Output of a DFT surrogate.

[ML-r²SCAN] C14H19TlF2O3 in No. 2: band gap Eg neglecting spin-orbit coupling (r2SCAN) = 4.12 eV
[ML-r²SCAN] Co4Cu3NiO14Y in No. 2: band gap Eg neglecting spin-orbit coupling (r2SCAN) = 0.27 eV
[ML-r²SCAN] strontium zinc oxide SrZn2O3 in No. 36: band gap Eg neglecting spin-orbit coupling (r2SCAN) = 2.05 eV
[ML-r²SCAN] Sr2VO3(AsO4) in Cm: band gap Eg neglecting spin-orbit coupling (r2SCAN) = 3.81 eV
[ML-r²SCAN] Ba3Sn2O5S2 in I4/mmm: band gap Eg neglecting spin-orbit coupling (r2SCAN) = 0.98 eV
[ML-r²SCAN] CsH6K2O12P3 in No. 11: band gap Eg neglecting spin-orbit coupling (r2SCAN) = 6.05 eV
[ML-r²SCAN] AgHS in No. 11: band gap Eg neglecting spin-orbit coupling (r2SCAN) = 1.61 eV
[ML-r²SCAN] Ac4Fe2La2O18Sc3Y in No. 146: band gap Eg neglecting spin-orbit coupling (r2SCAN) = 2.42 eV
[ML-r²SCAN] Sr2Mg3VAsO10 in Cm: band gap Eg neglecting spin-orbit coupling (r2SCAN) = 3.44 eV
[ML-r²SCAN] CsB3SeO7 in P21/c: band gap Eg neglecting spin-orbit coupling (r2SCAN) = 5.02 eV
[ML-r²SCAN] Sr2BiRuO8 in Cmmm: band gap Eg neglecting spin-orbit coupling (r2SCAN) = 0.43 eV
[ML-r²SCAN] C6H12N2O5 in No. 15: band gap Eg neglecting spin-orbit coupling (r2SCAN) = 5.22 eV